Estimates from a network trained on simulations for real and hypothetical materials (not first-principles results):

a-B–Si–Al–O (24 at.% B, 9.2 at.% Si, 5 at.% Al and 61.8 at.% O); ML-r2SCAN+rVV10 (remark: a learned potential made the glass); dens. 2.05 g/cm3
amorphous Al49Sn30Zr21 oxide; ML-r2SCAN+rVV10 (remark: a learned potential made the glass); dens. 4.93 g/cm3
a-Ti–La–Nb–O (20.2 at.% Ti, 11.8 at.% La, 2.8 at.% Nb and 65.2 at.% O); ML-r2SCAN+rVV10 (remark: a learned potential made the glass); dens. 4.96 g/cm3
a-Ti–Y–La–O–N (21 at.% Ti, 9.5 at.% Y, 7.6 at.% La, 50.1 at.% O and 11.8 at.% N); ML-r2SCAN+rVV10 (remark: a learned potential made the glass); dens. 4.91 g/cm3
a-Al–Si–O–N (28.3 at.% Al, 14.6 at.% Si, 28.6 at.% O and 28.6 at.% N); ML-r2SCAN+rVV10 (remark: a learned potential made the glass); dens. 3.04 g/cm3
a-SiTeSe (atomic ratio Si:Te:Se = 9:87:4); ML-r2SCAN+rVV10 (remark: a learned potential made the glass); dens. 5.35 g/cm3
ZrCuNi metallic glass (atomic ratio Zr:Cu:Ni = 49:37:14); ML-DFT (r2SCAN) (remark: a learned potential made the glass); dens. 7.47 g/cm3
amorphous C46Al32Si14Ti8 oxide; ML-r2SCAN+rVV10 (remark: a learned potential made the glass); dens. 2.70 g/cm3